TaSbS2(SH)2 (space group P21/c) / ML-DFT-HSE06 / predicted band gap 1.91 eV
orthorhombic LaScAs8W3 (space group Cmc21, orthorhombic) / ML-DFT-HSE06 / predicted band gap 0.00 eV
Ba3Al3As5 (space group Pc) / ML-DFT-HSE06 / predicted band gap 1.83 eV
orthorhombic KRa2Ni2F9 (space group Pmc21, orthorhombic) / ML-DFT-HSE06 / predicted band gap 6.22 eV